At the ML-r2SCAN meta-GGA level, Sc2ZrZn9 (R-3m) shows a reflectivity at 650 nm of 51.6 %.
At the ML-r2SCAN meta-GGA level, trigonal Ta$_{4}$Au$_{2}$CN (P$\bar{3}$m1) shows a reflectivity at 650 nm of 54.6 %.
According to ML-r²SCAN+rVV10, orthorhombic MgFeSb$_{2}$ (Cmcm) has a reflectivity at 650 nm of 54.7 %.
According to ML-r²SCAN+U, cubic MgNiO$_{3}$ (Pm$\bar{3}$m) has a reflectivity at 650 nm of 45.7 %.
At the ML-r2SCAN meta-GGA level, tetragonal Tm$_{2}$Au$_{2}$In (P4/mbm) shows a reflectivity at 650 nm of 62.9 %.
At the ML-r2SCAN meta-GGA level, Nb2Pd5Cd5 (C2/m) shows a reflectivity at 650 nm of 57.1 %.
According to ML-r²SCAN+rVV10, PdCrSe4 (C2/m) has a reflectivity at 650 nm of 47.4 %.
According to ML-r2SCAN meta-GGA, orthorhombic Ca$_{3}$GaZnSn$_{2}$ (Imm2) has a reflectivity at 650 nm of 48.9 %.